Machine-learning estimates, not calculations

P4/nmm ZrSiS(001) on P-3m1 PtTe2(0001) | estimated r²SCAN+rVV10 | interfacial work of separation: 0.42 J m-2
Pm-3m HoHg(100) grown on Fm-3m SrF2(111) | estimated r²SCAN+rVV10 (remark: this method failed a lab check: work of separation) | interfacial work of separation: 0.81 J m-2
P42/mnm IrO2(100) grown on I4/mcm Nb5Ge3(110) | estimated r²SCAN+rVV10 | interfacial work of separation: 4.69 J m-2
P213 PdGa(100) on P213 RhSi(111) | estimated r²SCAN+rVV10 | interfacial work of separation: 2.88 J m-2
P63/mmc LiNbO2(0001) grown on Immm Na2PtO2(011) | estimated r²SCAN+rVV10 | interfacial work of separation: 1.84 J m-2
P-4m2 Ga2AsP(112) [zincblende (110)] grown on Pnma LaGaO3(001) | estimated r²SCAN+rVV10 | interfacial work of separation: 1.52 J m-2
P63/mmc C(0001) grown on P-3m1 SrMg2Sb2(10-11) | estimated r²SCAN+rVV10 (remark: this method failed a lab check: work of separation) | interfacial work of separation: 0.25 J m-2
P63/mmc Ti(10-10) grown on Pnma MoGe2(100) | estimated r²SCAN+rVV10 | interfacial work of separation: 4.26 J m-2
Mo(110) deposited on Ta3N5(011) (pseudobrookite structure) | estimated r²SCAN+rVV10 (remark: this method failed its lab check) | interfacial work of separation: 2.46 J m-2
P4/mmm TaRu(110) grown on I41/amd Mo2N(001) | estimated r²SCAN+rVV10 | interfacial work of separation: 4.52 J m-2
P-4m2 AlInAs2(100) [zincblende (110)] grown on Amm2 KNbO3(100) | estimated r²SCAN+rVV10 | interfacial work of separation: 0.34 J m-2
Fd-3m MgCu2(100) grown on I4/mcm Ta2Si(101) | estimated r²SCAN+rVV10 | interfacial work of separation: 3.19 J m-2
P21/c NdPO4(001) on P21/c HfO2(11-1) | estimated r²SCAN+rVV10 | interfacial work of separation: 1.55 J m-2
Cmcm BaPd(010) grown on Pm-3m CuAu3(100) | estimated r²SCAN+rVV10 | interfacial work of separation: 1.94 J m-2
I41md TaAs(103) grown on R-3m PtTe(0001) | estimated r²SCAN+rVV10 | interfacial work of separation: 0.67 J m-2
Pnma Sb2Se3(100) grown on R-3m NaYS2(10-14) | estimated r²SCAN+rVV10 | interfacial work of separation: 0.33 J m-2